| compound | symmetry | system | method | remark | result |
|---|---|---|---|---|---|
| Ga7Al6Sb9P4 | Pnma, #62 | - | ML-r²SCAN | - | Debye temp. (from avg. phonon frequency) 378 K |
| VLiF6 | R-3, #148 | - | ML-r²SCAN | - | ΘD 348 K |
| Zn2CaRe2Ge2 | R-3m, #166 | - | ML-r²SCAN+rVV10 | - | ΘD 311 K |
| B2OTe2 | Cmc21, #36 | - | ML-HSE | - | density 4.72 g cm⁻³ |
| BaLi2SnS4 | P3121 | - | ML-r²SCAN | - | hole polaron binding energy 93 meV |
| GaCa2AsSe5 | Cmc21, #36 | absolute temperature 300 K | ML-r²SCAN+rVV10 | - | four-phonon percentage of the total scattering rate of heat-carrying phonons 11.5 |
| αII-vanadyl phosphate | - | Si-on-vanadium substitution (Si_V) | ML-r²SCAN+rVV10 with HSE06 band edges | further charges may be stable | (+/0) defect level below the bottom of the conduction band 2.42 eV |
| manganese tetrafluoride | Cmce, #64 | - | ML-r²SCAN+U+rVV10 | - | density 3.75 g cm⁻³ |
| PCu4 | R-3m, #166 | - | ML-r²SCAN+rVV10 | - | R(650 nm) 52.9 % |
| Rh5Cu2In | I4/mmm | - | ML-r²SCAN | - | elastic modulus c44 117.7 GPa |
| BiTm3Se3 | C2/m, #12 | absolute temperature 300 K | ML-r²SCAN | - | cutoff frequency for 50% of the phonon heat transport 34.3 1/cm |
| Zr2HfSrN4 | R3m, #160 | - | ML-r²SCAN | - | R(633 nm) 70.0 % |
| Ce3NaGeO7 | P63, #173 | absolute temperature 300 K | ML-r²SCAN | - | phonon thermal conductivity κph in grains of size 100 nm 1.94 W/(m K) |
| La6Fe2Te5PbAu6 | P21/c, #14 | - | ML-r²SCAN | - | unsigned degree of spin polarisation at EF 1.1 % |
| Ag5Zn3Y3BaSe8S3 | Cmcm, #63 | - | ML-r²SCAN+rVV10 | - | largest phonon band gap 12 1/cm |
| Mg2AgCuLa | P4/nmm, #129 | - | ML-r²SCAN | - | elastic modulus c44 19.0 GPa |